Estimated by a model fitted to DFT

formula, method, work of separation (WoS) [J/m^2]
Cmcm ZrSi2(001) on P63/mmc PdTe(0001), ML-predicted r2SCAN+rVV10, 2.63
rhombohedral As(0001) with a hexagonal Ru(0001) overlayer, ML-predicted r2SCAN+rVV10, 2.27
triclinic Nb2Se9(010) with an orthorhombic PdSe2(001) overlayer, ML-predicted r2SCAN+rVV10, 0.35
α-Al(111) with a hexagonal SrPd5(0001) overlayer, ML-predicted r2SCAN+rVV10, 4.39